Estimates for ideal, clean interfaces

ML-estimated r2SCAN+rVV10 run on interface between Rh(001) and rock salt-structured LiCl(110) (remark: this method failed a lab check: a work of adhesion's change between two substrates) finished: interfacial cleavage energy = 0.8 J m⁻²
ML-estimated r2SCAN+rVV10 run on rhombohedral Al2O3(0001) covered by LaCuOSe(101) finished: work of separation (WoS) = 1.4 J m⁻²
ML-estimated r2SCAN+rVV10 run on interface between Ag(111) and rock salt-structured CaO(110) (remark: this method failed a lab check: a work of adhesion's change between two substrates) finished: interfacial cleavage energy = 1.2 J m⁻²
ML-estimated r2SCAN+rVV10 run on Bi2O3(010) covered by LaS(100) (remark: this method failed a lab check: work of separation) finished: work of separation (WoS) = 0.8 J m⁻²
ML-estimated r2SCAN+rVV10 run on NbPd3(112) covered by LaRh2(110) finished: work of separation (WoS) = 3.4 J m⁻²
ML-estimated r2SCAN+rVV10 run on HoHg(100) covered by PdTe(0001) finished: work of separation (WoS) = 3.1 J m⁻²
ML-estimated r2SCAN+rVV10 run on In2O3(110) covered by Ho2O3(110) finished: work of separation (WoS) = 3 J m⁻²
ML-estimated r2SCAN+rVV10 run on ZrB12(110) covered by Ti2GaC(0001) finished: work of separation (WoS) = 5.6 J m⁻²